Estimates from a network trained on simulations for possibly hypothetical materials (not simulated directly)

When melt-quenched amorphous Al34As54S12 is calculated with ML-r²SCAN+rVV10 (remark: a learned potential made the glass), the mass density ρm is 4.03 g/cm³.
When CuPd2Ru2 [Cmcm] is calculated with ML-r²SCAN, quasi-harmonic to first order, the r2SCAN-calculated average linear thermal expansivity at T = 300 K is 10.8 ppm/K.
When melt-quenched amorphous Al0.78Hf0.15Ti0.07O1.61 is calculated with ML-r2SCAN (remark: a learned potential made the glass), the static dielectric constant ε0 is 11.2.
When Mg3Mn3Rh8Zn [Cmm2] is calculated with ML-r2SCAN, the estimated bandgap energy is 0.00 eV.
We ran ML-r2SCAN on RhPd3Sb2 [C2/m] and found that its bulk modulus B is 150 GPa.
When Hf3NPt(011) [Cmcm] is calculated with ML-r2SCAN, the surface energy σ is 2.16 J m⁻².
We ran ML-HSE06 on BeCrDy3S7 [P63] and found that its high-frequency dielectric constant is 6.78.
We ran an ML model of a dielectric-dependent hybrid with spin–orbit coupling on KSbO3/CaZrO3 on CaHf0.5Sn0.5O3(001) (remark: this method failed a lab check) and found that its valence band offset of KSbO3 with respect to CaZrO3 is -0.09 eV.
We ran ML-r2SCAN on Ir4AsP [P4/mmm] and found that its shear elastic modulus is 91 GPa.
When the amorphous SiO2/HfO2 interface modified by an oxide layer of 75 at.% Ce and 25 at.% Te on a cation basis is calculated with ML-r2SCAN (remark: a learned potential made the glass; this method failed a lab check; the HfO2 is largely crystalline), the ΔVT is -0.560 V.
When hexagonal V2AlC (0001) with a cubic MgAl2O4 (111) overlayer, lattice match 2 is calculated with ML-r²SCAN+rVV10 (remark: this method failed a lab check), the work of separation is 3.21 J m⁻².
We ran ML-r²SCAN+rVV10 with HSE06 band edges on Au (001) on a CaSnO3 (001) substrate and found that its electron Schottky barrier is 1.30 eV.